Estimates from a network trained on simulations for known or invented materials (not first-principles results):

Calculations on CaCuYTe3 [Pnma] with ML-r²SCAN+rVV10 yield an electron effective mass of 0.55 m0. Calculations on EuMg$_2$V$_{13}$Si$_2$O$_{37}$ [Immm] with ML-r²SCAN+U yield an ω$_p$ of 0.46 eV. Calculations on Pt(001) deposited on RhSi(001) (FeSi structure) with ML-r²SCAN+rVV10 (remark: this method failed a lab check) yield a W$_{sep}$ of 4.17 J/m2. Calculations on O and Se on each other's sites in Gd4SeSO4 [I4/mmm] (charge: 0) with ML-r²SCAN yield an energy required to interchange two atoms on nearby lattice sites of 4.49 eV. Calculations on a Cl-for-S substitution in SrSc$_2$S$_4$ [Pnma] with ML-HSE06 (remark: further charges may be stable) yield an ε(+1/0) − E$_v$ of 2.34 eV. Calculations on Cs$_2$Fe$_2$O$_3$ [Cm] with ML-r²SCAN+U yield an estimated band-gap energy of 2.01 eV. Calculations on glassy Si$_{0.53}$Mg$_{0.24}$B$_{0.18}$Al$_{0.05}$O$_{1.65}$ with ML-r²SCAN (remark: a learned potential made the glass) yield an ε$_s$ of 5.29. With ML-r²SCAN, we obtain for Ru7IrB16 [Pmm2] a resistivity ρ at 300 K of 20.3 μΩ·cm. Calculations on the interface between Pd$_2$Si and c-BN(110) with ML-r²SCAN yield a specific interfacial energy of 4.04 J/m2. With ML-r²SCAN+rVV10 with HSE06 band edges, we obtain for a hexagonal MoSe$_2$(0001)/cubic GaP(110) junction a barrier height for holes going from the film to the substrate of 0.42 eV. With ML-r²SCAN, we obtain for a (11$\bar{1}$)-oriented Ru$_7$Ta$_3$O$_{20}$ surface [P2/c] a r²SCAN adsorption energy of H of -1.02 eV. Calculations on a (010)-oriented Y$_3$Se$_2$S surface [Immm] with ML-r²SCAN yield a WF of 2.45 eV. With ML-r²SCAN with hybrid band edges, we obtain for the InAlAs$_2$/amorphous ZrO$_{0.44}$N$_{1.04}$ interface (remark: a learned potential made the glass; this method failed a lab check) a conduction band offset (CBO, the insulator relative to the semiconductor) of 0.40 eV. Calculations on Rb$_4$NaNp$_3$O$_8$ [R$\bar{3}$m] with ML-r²SCAN yield an estimated band-gap energy of 0.00 eV. With ML-r²SCAN+rVV10 with HSE06 band edges, we obtain for La(111) on MgGa2O4(001) (spinel structure) a Schottky barrier height for electrons of 0.49 eV. Calculations on US₂(SH)₂ [Cmce] with ML-r²SCAN and r²SCAN+rVV10 yield a static dielectric constant ε$_0$ of 9.8. With ML-r²SCAN, we obtain for TmGaCu$_4$Sn [P$\bar{1}$] a formation energy per atom of -0.29 eV/atom. Calculations on a (001)-oriented Ca$_5$BeAs$_6$N$_2$ surface [P$\bar{4}$2m] with ML-r²SCAN+rVV10 yield an ionization energy of 3.09 eV. With ML-r²SCAN, we obtain for a solid solution of barium in aluminum at a temperature of 400 K a free energy of grain boundary segregation of -2.27 eV. With ML-r²SCAN+rVV10, we obtain for Co(0001) deposited on SrF$_2$(110) (fluorite structure) (remark: this method failed a lab check) a W$_{sep}$ of 0.50 J/m2. Calculations on Ge on N's site in MgGeN2 [I-42d] with ML-DD-RSH-CAM (remark: further charges may be stable) yield an ε(0/-1) − E$_v$ of 3.28 eV. With ML-HSE06 with spin–orbit coupling, we obtain for the interface of AlGaAs (Al fraction 0.9375) with InP grown on GaAs$_{0.625}$P$_{0.375}$(001) (remark: this method failed a lab check) a barrier height for electrons going from the first layer to the second layer of -0.22 eV. With ML-r²SCAN, we obtain for glassy hafnium zirconium oxynitride (Hf$_{0.85}$Zr$_{0.15}$O$_{1.217}$N$_{0.522}$) (remark: a learned potential made the glass) an ε$_s$ of 23.9. Calculations on LiScZr3O8 [Cm] with ML-r²SCAN0 yield a formation energy per atom of -3.61 eV/atom.